# Properties predicted by machine learning for known or invented materials

Ti₄AuGaC₂ [P6₃/mmc] by ML-r2SCAN -> least unscreened plasma energy over polarisations 2.22 eV